Machine-learning estimates, not calculations

cubic RuAl(100)/hexagonal Sr(10-10) interface / estimated r2SCAN+rVV10 / work of separation: 2.63 J/m²
cubic ThN(100)/hexagonal Ta4AlC3(0001) interface / estimated r2SCAN+rVV10 / work of separation: 2.34 J/m²
orthorhombic Pt3Ge2(001)/monoclinic YTaO4(11-1) interface / estimated r2SCAN+rVV10 (remark: this method failed a lab check: work of separation) / work of separation: 0.5 J/m²
α-Pt2Si(101)/rhombohedral Sr2NI(11-20) interface / estimated r2SCAN+rVV10 (remark: this method failed a lab check: work of separation) / work of separation: 1.36 J/m²
D88 Ti5Si3(0001)/L12 Ni3Si(111) interface / estimated r2SCAN+rVV10 / work of separation: 3.77 J/m²
Pnma Fe3C(110) on P4/mmm CuAu(001) / estimated r2SCAN+rVV10 / work of separation: 3.37 J/m²
hexagonal Ni3N(0001)/γ-AgI(111)A interface / estimated r2SCAN+rVV10 (remark: this method failed a lab check: work of separation) / work of separation: 1.34 J/m²
I4/m XeIF7(001) on Pnma Na2S5(011) / estimated r2SCAN+rVV10 / work of separation: 0.39 J/m²
I-43m Pd16S7(110) on Im-3 CoSb3(110) / estimated r2SCAN+rVV10 (remark: this method failed a lab check: work of separation) / work of separation: 2.55 J/m²
cubic ScPdSb(100)/half-Heusler DyNiSb(100) interface / estimated r2SCAN+rVV10 / work of separation: 2.64 J/m²
fcc Co(111)/MAX-phase Ti2GaN(0001) interface / estimated r2SCAN+rVV10 / work of separation: 5.28 J/m²
orthorhombic Fe3C(010)/orthorhombic GdAlO3(100) interface / estimated r2SCAN+rVV10 (remark: this method failed a lab check: work of separation) / work of separation: 2.07 J/m²